Approximate values from a learned model for known or invented materials.

When tetragonal MgGa2Te4 (magnesium gallium telluride) [I-4] is calculated with ML-r2SCAN+rVV10 shifted to the HSE06 gap, the birefringence Δn at 589 nm is 0.036. We ran ML-r²SCAN on tetragonal Ba3Zn3In4Cu3Rh4 [P-4m2] and found that its E_coh is 3.47 eV/atom.